Predictions of a model fitted to DFT for possibly hypothetical materials.

With ML-r²SCAN+U, we obtain for Ni2O(O2) in R-3m a largest local moment of 1.63 Bohr magnetons.